Surrogate-model predictions for known or invented materials (not first-principles results).

NdBr3 (neodymium bromide) (P21/c) by ML-r2SCAN and r2SCAN+rVV10 -> high-frequency relative permittivity 4.29
amorphous Si61Y32Ti7 oxynitride with 17% N by an ML model of a learned potential -> density 3.47 g cm⁻³
a-GeSiTeSe (atomic ratio Ge:Si:Te:Se = 13:18:42:27) by ML-r2SCAN meta-GGA (remark: a learned potential made the glass) -> static relative permittivity εr 11.9
1L SnO supported on Td-MoTe2 by ML-r2SCAN+rVV10 -> work per unit area to rigidly separate the interface 0.20 J/m2
TcCa/Al2O3 interface by ML-r2SCAN meta-GGA (remark: a learned potential made the glass; this method failed a lab check) -> effective work function 3.29 eV
PbSnO3/LaGaO3 on SrZr0.25Hf0.75O3(001) by an ML model of a dielectric-dependent hybrid+SOC (remark: this method failed a lab check) -> valence-band offset (first layer minus the second layer) 0.48 eV
Ru2GeO4 (Pnma) by ML-r2SCAN+U and HSE06 -> static dielectric constant κ 9.9
BiB3F12 (P63/m), H_{i} by ML-r2SCAN with HSE06 band edges (remark: further charges may be stable) -> (+1/0) level relative to the valence band maximum 5.40 eV
CsTlZrO4 (cesium thallium zirconium oxide) (P-1) by ML-r2SCAN meta-GGA -> hole mass 5.3 m0
UTe7O24 (R-3) by ML-r2SCAN meta-GGA -> estimated energy gap 1.99 eV
Ca2FeSnS4 (calcium iron tin sulfide) (P1), (-111) face by ML-r2SCAN meta-GGA -> surface energy per unit area 0.44 J/m2
PdP2 (palladium phosphide) (C2/c), (001) face, from the bulk band edges by ML-r2SCAN meta-GGA -> E_vac − E_VBM 5.27 eV
BiScAlTe3 (bismuth scandium aluminum telluride) (P-3m1), N_{Te} by ML-DD-RSH-CAM (remark: further charges may be stable) -> (0/−1) level relative to the valence band maximum 0.02 eV
Ta4BC2 (Cmcm) by ML-r2SCAN meta-GGA -> average linear thermal expansion coefficient at 300 K 5.1 10⁻⁶/K
tetragonal LaOF (100) deposited on orthorhombic CaH2 (100) by ML-r2SCAN+rVV10 with HSE06 band edges -> valence-band offset (film minus the substrate) -1.57 eV
Mg2ZnSb2 (magnesium zinc antimonide) (P3m1), (0001) face, from the bulk band edges by ML-HSE06 hybrid DFT -> E_vac − E_VBM 4.09 eV